Learned estimates of DFT results for real and hypothetical materials:

AcB5O9 (P21/c)
functional: ML-DFT-r2SCAN
IR intensity of the most intense mode: 1931 km/mol

Ac3ONSe2 (C2/m), (20-1) surface, from the bulk band edges
functional: ML-DFT-r2SCAN
electron affinity: 2.45 eV